Machine-learning estimates, not calculations

Task: estimate the ML-estimated DFT-HSE06 result for Cr_Si-H_i in Si (elemental silicon) (remark: shallow levels aren't counted).
Answer: transition level above valence band (0/-1) 0.99 eV

Task: estimate the ML-DFT-HSE06 result for interstitial Cu next to interstitial H in alpha-quartz SiO2 in P3221 (remark: shallow levels aren't counted).
Answer: transition level above valence band (0/-2) 7.19 eV

Task: estimate the ML-DFT-HSE06 result for Ga_As-S_As in cubic boron monoarsenide (remark: shallow levels aren't counted).
Answer: transition level above valence band (+1/0) 0.08 eV

Task: estimate the surrogate DFT-HSE06 result for V_O-Fe_i in monoclinic zirconium(IV) oxide (remark: shallow levels aren't counted).
Answer: transition level above valence band (+5/+4) 1.07 eV

Q: What does estimated DFT-HSE06 give for Br_O-N_O in HfSiO4 (hafnium(IV) silicate) in #141 (remark: shallow levels aren't counted)?
A: The transition level above valence band (0/-2) is 6.12 eV.

Q: What does ML-estimated DFT-HSE06 give for C_Si-Cu_i in sinoite (disilicon dinitride oxide) (remark: shallow levels aren't counted)?
A: The transition level above valence band (0/-1) is 3.75 eV.

Q: What does ML-DFT-HSE06 give for Sr on Ga's site next to Ti on Ga's site in β-Ga2O3 in C2/m (remark: shallow levels aren't counted)?
A: The transition level above valence band (+1/0) is 0.6 eV.

Task: estimate the estimated DFT-HSE06 result for Al_C-Mg_C in 4H-carborundum (remark: shallow levels aren't counted).
Answer: transition level above valence band (-1/-2) 2.31 eV

Task: estimate the estimated DFT-HSE06 result for Al_N-Be_Al in AlN (aluminium nitride) (remark: shallow levels aren't counted).
Answer: transition level above valence band (+5/+3) 0.33 eV

Task: estimate the ML-predicted DFT-HSE06 result for Ge_Ga-P_Ga in GaAs (gallium monoarsenide) (remark: shallow levels aren't counted).
Answer: transition level above valence band (+2/+1) 0.52 eV

Q: What does ML-estimated DFT-HSE06 give for C_O-Cl_i in ZnO (zinc monoxide) (remark: shallow levels aren't counted)?
A: The transition level above valence band (+1/0) is 1.42 eV.

Q: What does ML-DFT-HSE06 give for C_In-N_As in CuAu-I ordered InGaAs2 (ordered alloy structure) (remark: shallow levels aren't counted)?
A: The transition level above valence band (+1/0) is 0.42 eV.

Q: What does ML-predicted DFT-HSE06 give for Cr_i-Li_i in MgO (magnesium monoxide) (remark: shallow levels aren't counted)?
A: The transition level above valence band (+2/+1) is 4.46 eV.

Task: estimate the ML-DFT-HSE06 result for Na_Zr-V_Hf in HfZrO4 (hafnium zirconate) in #7 (ordered alloy structure) (remark: shallow levels aren't counted).
Answer: transition level above valence band (-1/-2) 1.67 eV

Q: What does ML-DFT-HSE06 give for Mo_Zr-Nb_Si in zircon-type ZrSiO4 (remark: shallow levels aren't counted)?
A: The transition level above valence band (-1/-2) is 5.77 eV.

Task: estimate the ML-predicted DFT-HSE06 result for Fe_i-Mn_i in diamond (carbon) (remark: shallow levels aren't counted).
Answer: transition level above valence band (0/-1) 4.62 eV

Q: What does ML-predicted DFT-HSE06 give for C_Cu-Li_i in Cu2O (red copper oxide) in #224 (remark: shallow levels aren't counted)?
A: The transition level above valence band (+2/+1) is 0.42 eV.

Task: estimate the ML-estimated DFT-HSE06 result for Mg_Ge-Si_O in alpha-quartz germanium(IV) oxide in #152 (remark: shallow levels aren't counted).
Answer: transition level above valence band (+4/+3) 1.75 eV

Q: What does ML-estimated DFT-HSE06 give for Sr on Hf's site next to interstitial K in HfO2 in Pca21 (remark: shallow levels aren't counted)?
A: The transition level above valence band (+2/+1) is 0.54 eV.

Task: estimate the surrogate DFT-HSE06 result for P_La-Co_i in rhombohedral lanthanum aluminium oxide (remark: shallow levels aren't counted).
Answer: transition level above valence band (+4/+3) 1.93 eV

Q: What does surrogate DFT-HSE06 give for C_In-W_In in c-diindium trioxide (remark: shallow levels aren't counted)?
A: The transition level above valence band (+4/+3) is 2.25 eV.

Task: estimate the estimated DFT-HSE06 result for Ni_i-O_i in h-boron nitride (remark: shallow levels aren't counted).
Answer: transition level above valence band (0/-1) 3.38 eV

Q: What does surrogate DFT-HSE06 give for Sc_In-Cl_i in InP (indium monophosphide) (remark: shallow levels aren't counted)?
A: The transition level above valence band (+1/-1) is 0.87 eV.

Task: estimate the ML-DFT-HSE06 result for Fe_Ga-Mg_Ga in GaP (gallium monophosphide) (remark: shallow levels aren't counted).
Answer: transition level above valence band (-1/-2) 1.24 eV